Estimated by a model fitted to DFT

- Ta2N(10-10) [P-31m]/SrAg5(11-21) [P6/mmm]: ML-estimated r²SCAN+rVV10 work per unit area to separate the interface into two free surfaces 2.45 J/m2
- ZrSi2(010) [Cmcm]/TlBr(100) [Pm-3m]: ML-estimated r²SCAN+rVV10 (remark: this method failed a lab check: work of separation) work per unit area to separate the interface into two free surfaces 0.92 J/m2
- TaSb2(001) [C2/m]/ZnSnF6(01-12) [R-3]: ML-estimated r²SCAN+rVV10 (remark: this method failed a lab check: work of separation) work per unit area to separate the interface into two free surfaces 1.99 J/m2
- MoC(10-11) [P-6m2]/CaGa2As2(10-14) [R-3m]: ML-estimated r²SCAN+rVV10 (remark: this method failed a lab check: work of separation) work per unit area to separate the interface into two free surfaces 1.79 J/m2
- Pm-3m SrMg(110) on P212121 BaSiO3(001): ML-estimated r²SCAN+rVV10 (remark: this method failed a lab check: work of separation) work per unit area to separate the interface into two free surfaces 0.73 J/m2
- Ti3Al(0001) [P63/mmc]/Sc2C(10-10) [P-3m1]: ML-estimated r²SCAN+rVV10 work per unit area to separate the interface into two free surfaces 2.55 J/m2
- ZrB12(100) [Fm-3m]/ZrN(100) [Fm-3m]: ML-estimated r²SCAN+rVV10 work per unit area to separate the interface into two free surfaces 2.75 J/m2
- YSi(111) [Cmcm]/Sn(100) [I41/amd]: ML-estimated r²SCAN+rVV10 work per unit area to separate the interface into two free surfaces 1.5 J/m2
- MgAg(110) [Pm-3m]/KInTe2(100) [I4/mcm]: ML-estimated r²SCAN+rVV10 (remark: this method failed a lab check: work of separation) work per unit area to separate the interface into two free surfaces 0.67 J/m2
- GaSb(110) [F-43m]/LaFeO3(100) [Pnma]: ML-estimated r²SCAN+rVV10 work per unit area to separate the interface into two free surfaces 0.8 J/m2
- TiW(110) [Fd-3m] [bcc (110)]/TbZn(111) [Pm-3m]: ML-estimated r²SCAN+rVV10 work per unit area to separate the interface into two free surfaces 3.12 J/m2
- NbN(100) [Fm-3m]/RbDyS2(11-20) [R-3m]: ML-estimated r²SCAN+rVV10 (remark: this method failed a lab check: work of separation) work per unit area to separate the interface into two free surfaces 0.99 J/m2
- Cd(0001) on BN(0001) (layered boron nitride structure): ML-estimated r²SCAN+rVV10 (remark: this method failed its lab check) reversible work per unit area to separate the interface into two free surfaces 0.29 J/m2
- Ti2GaC(0001) [P63/mmc]/SrPd5(0001) [P6/mmm]: ML-estimated r²SCAN+rVV10 work per unit area to separate the interface into two free surfaces 5.34 J/m2
- P21212 Pd7Se4(010) on I4/mcm Mo2B(101): ML-estimated r²SCAN+rVV10 work per unit area to separate the interface into two free surfaces 3.77 J/m2
- PdAs2(110) [Pa-3]/BaGeF6(01-12) [R-3m]: ML-estimated r²SCAN+rVV10 (remark: this method failed a lab check: work of separation) work per unit area to separate the interface into two free surfaces 0.42 J/m2
- Ga(010) on top of TaSi2(11−21): ML-estimated r²SCAN+rVV10 (remark: this method has passed no lab check, and failed one on pairs that react) reversible work per unit area to separate the interface into two free surfaces 2.2 J/m2
- P63/mcm Zr5Si3(10-10) on P63/mmc Ti2GaN(0001): ML-estimated r²SCAN+rVV10 work per unit area to separate the interface into two free surfaces 4.41 J/m2
- W(100) [Pm-3n]/Co2MnGa(100) [Fm-3m]: ML-estimated r²SCAN+rVV10 work per unit area to separate the interface into two free surfaces 5.61 J/m2
- WN(10-10) [P-6m2]/NbIr3(111) [Pm-3m]: ML-estimated r²SCAN+rVV10 work per unit area to separate the interface into two free surfaces 2.39 J/m2
- K(110) [Im-3m]/Ti2GaC(10-10) [P63/mmc]: ML-estimated r²SCAN+rVV10 work per unit area to separate the interface into two free surfaces 0.73 J/m2
- P4/mmm NbIr(100) on P42/mnm RuO2(100): ML-estimated r²SCAN+rVV10 work per unit area to separate the interface into two free surfaces 4.66 J/m2
- Cr5B3(001) [I4/mcm]/TiTc(111) [Pm-3m]: ML-estimated r²SCAN+rVV10 work per unit area to separate the interface into two free surfaces 5.4 J/m2
- Ti(0001) [P63/mmc]/Ba2PCl(0001) [R-3m]: ML-estimated r²SCAN+rVV10 (remark: this method failed a lab check: work of separation) work per unit area to separate the interface into two free surfaces 1.07 J/m2
- Ni2In3(01-11) [P-3m1]/LiO(10-12) [P63/mmc]: ML-estimated r²SCAN+rVV10 (remark: this method failed a lab check: work of separation) work per unit area to separate the interface into two free surfaces 1.36 J/m2
- Nb5Ge3(101) [I4/mcm]/MoO2(101) [P42/mnm]: ML-estimated r²SCAN+rVV10 work per unit area to separate the interface into two free surfaces 3.3 J/m2
- GeTe(110) [Fm-3m]/CdSe(100) [F-43m]: ML-estimated r²SCAN+rVV10 work per unit area to separate the interface into two free surfaces 0.41 J/m2
- Sr2Si(001) [Pnma]/YTaO4(001) [P2/c]: ML-estimated r²SCAN+rVV10 work per unit area to separate the interface into two free surfaces 0.98 J/m2
- Pm-3m ThRh3(110) on P4/nmm LaSF(001): ML-estimated r²SCAN+rVV10 (remark: this method failed a lab check: work of separation) work per unit area to separate the interface into two free surfaces 2.09 J/m2
- Pm-3m SrTl(110) on P63/mmc NiSb(0001): ML-estimated r²SCAN+rVV10 work per unit area to separate the interface into two free surfaces 2.2 J/m2
- Pd(111) on top of Mo2N(100): ML-estimated r²SCAN+rVV10 (remark: this method has passed no lab check, and failed one on pairs that react) reversible work per unit area to separate the interface into two free surfaces 3.71 J/m2
- Cu2CdSiS4(110) [Pmn21]/RbN3(101) [I4/mcm]: ML-estimated r²SCAN+rVV10 work per unit area to separate the interface into two free surfaces 0.59 J/m2